Machine-learning estimates, not calculations

Within ML-HSE06, Sc substituting for Mg paired with Y on the Mg site in B1 MgO (remark: shallow levels aren't counted) is found to have a ε(+1/0) referenced to the valence band edge of 6.02 eV. The Si_O-Be_i complex in β-Ga2O3 was studied in surrogate HSE06, where its binding energy evaluated at the conduction band's bottom equals 2.4 eV. The Y_Ga-O_i complex in wurtzite GaN [P63mc] was studied in ML-HSE06, where its complex binding energy with E_F at the valence band's top equals 0.53 eV. Ni substituting for Zr beside a La_Zr substitution in monoclinic ZrO2 was studied in estimated HSE06 (remark: shallow levels aren't counted), where its transition level above valence band (-3/-4) equals 5.21 eV. Br on O's site next to Re on Sn's site in rutile SnO2 was studied in ML-estimated HSE06, where its neutral binding energy equals -0.26 eV. Within estimated HSE06, an extra, interstitial Cu atom next to a N_i interstitial in diamond (C) is found to have a binding energy (positive if they attract) (Cu_i(0) + N_i(-1) → Cu_i–N_i(-1)) of 2.15 eV. Within surrogate HSE06, vanadium at an interstitial site neighboring a gallium-on-arsenic antisite defect in GaAs is found to have a binding energy of the complex ((Ga_As-vanadium_i)^0 from Ga_As^1- + vanadium_i^1+, positive means attraction) of 1.55 eV. Within ML-predicted HSE06, the nearest-neighbour pair of the Se-on-O substitution and the O monovacancy in hexagonal La2O3 (remark: shallow levels aren't counted) is found to have a ε(+4/+2) − E_V of 1.43 eV. Within estimated HSE06, interstitial Fe with C occupying one O site as its nearest neighbour in cuprite Cu2O (remark: shallow levels aren't counted) is found to have a location of ε(+1/0) above the valence band edge of 0.59 eV. Within surrogate HSE06, gallium at a zirconium site paired with phosphorus at a zirconium site in ZrSiO4 [I41/amd] (remark: shallow levels aren't counted) is found to have a E(0/-2) − E_VBM of 4.87 eV. The first-neighbour pair formed by a vacancy left by a missing B atom and substitutional Mn on the B site in bulk hexagonal BN was studied in ML-estimated HSE06, where its reaction energy gain for Mn_B(-1) + v_B(-2) → Mn_B–v_B(-3) equals 1.01 eV. Within surrogate HSE06, interstitial Cu next to interstitial Ni in germanium is found to have a binding energy (positive if they attract) (Cu_i(+1) + Ni_i(0) → Cu_i–Ni_i(+1)) of 0.11 eV. Within estimated HSE06, S substituting for O adjacent to interstitial Cu in bixbyite In2O3 [Ia-3] is found to have a binding energy (positive if they attract) (S_O(+2) + Cu_i(+1) → S_O–Cu_i(+3)) of -0.29 eV. Within ML-HSE06, an interstitial N atom paired with interstitial Mn at nearest-neighbour distance in monoclinic HfO2 is found to have a fixed-charge binding energy (q = +6) of -1.36 eV. Within ML-HSE06, the S_O-F_i pair in alpha-quartz SiO2 [P3221] is found to have a reaction energy gain for S_O(+2) + F_i(+1) → S_O–F_i(+3) of 2.83 eV. A complex of Si at a site normally held by Hf and the W_Hf substitutional defect at nearest-neighbour separation in zircon-type HfSiO4 was studied in surrogate HSE06, where its neutral binding energy equals 0.14 eV. Within estimated HSE06, Hf on Al's site next to Ta on Al's site in wurtzite AlN is found to have a binding energy of the 0 complex of 1.28 eV. Vanadium diffusing interstitially in MoS<sub>2</sub> (molybdenum disulfide) [No. 194] (bulk 2H, +1 charge state) was studied in surrogate HSE, where its migration barrier equals 1.19 eV. Within ML-HSE06, As at a site normally held by Ca next to In occupying one Ca site in fluorite CaF2 (remark: shallow levels aren't counted) is found to have a thermodynamic charge transition level (-3/-4) from the valence band of 8.56 eV. Within estimated HSE06, the C_Si substitutional defect paired with one Se atom in place of a host N atom at nearest-neighbour distance in β-Si3N4 (remark: shallow levels aren't counted) is found to have a thermodynamic charge transition level (0/-1) from the valence band of 3.31 eV. Within ML-HSE06, a nearest-neighbor pair of substitutional Te on the O sublattice and B substituting for Be in α-BeO is found to have a binding energy (positive if they attract) (B_Be(+1) + Te_O(+2) → B_Be–Te_O(+3)) of 0.13 eV. Ni at an interstitial site with one Cd atom in place of a host Ga atom as its nearest neighbour in CuAu-I ordered InGaAs2 [P-4m2] (an ordered alloy) was studied in ML-predicted HSE06 (remark: shallow levels aren't counted), where its transition level above valence band (0/-1) equals 0.43 eV. Within estimated HSE06, the P_Si-Mn_i complex in diamond cubic Si [Fd-3m] is found to have a reaction energy gain for P_Si(+1) + Mn_i(+1) → P_Si–Mn_i(+2) of -0.32 eV. W migration by the vacancy mechanism in GeO2 [P42/mnm] (rutile, on Ge's site, paired with a vacancy of Ge, charge -2) was studied in ML-HSE06, where its activation energy for migration equals 3.55 eV.